Estimates, from a fitted model

# ML-estimated E_g [eV]; ML-estimated thermal conductivity [W/(m K)]; ML-estimated highest optical phonon frequency [wavenumbers]; ML-estimated static dielectric constant
KYbSn0.01Si0.99S4 (#4): 2.17, 1.36, 557, 10
CdSbN2I: 2.03, 2.07, 732, 15
Ba1.724H2.367F0.08Cl: 3.40, 1.79, 930, 10
EuScKS2.7Se0.3: 1.94, 1.59, 337, 14
NaB4O6Cl: 6.86, 3.87, 1674, 5.3
InSrTeO (P4/nmm): 1.73, 1.87, 504, 14
Sn0.39Ge0.61Se: 0.96, 0.91, 221, 26
Os0.1Ru0.9As2: 0.77, 12.2, 328, 30
SrZr(GeO3)3: 5.16, 2.20, 911, 10
La5As2S9F3: 2.57, 1.28, 428, 16
Rb0.32Cs0.68BaI3: 4.96, 0.479, 116, 7.4
MnCe2S4: 1.74, 1.61, 330, 18
BaYb2O4: 4.36, 2.78, 596, 21
Rb2HgSi3Te8: 1.44, 0.50, 450, 11
Mg3Zn6Ge3As4P6: 1.31, 2.35, 375, 15
Ti0.8Hf0.2O2: 3.22, 2.94, 831, 40
Cs2SiAs0.09S2.91: 3.09, 0.61, 632, 6.9
PAsS (#11): 1.95, 4.45, 509, 10
BaTi0.88Si0.12O3: 3.30, 2.26, 741, 110
Cs4Eu3PbI12: 2.18, 0.472, 130, 7.8
RbNdSiSe4: 2.69, 0.82, 417, 11
BeCu2GeS4: 2.47, 3.93, 556, 9
RbCd4As2.95Au0.05: 0.47, 1.18, 190, 19
LiCl0.03Br0.97: 7.37, 1.46, 183, 13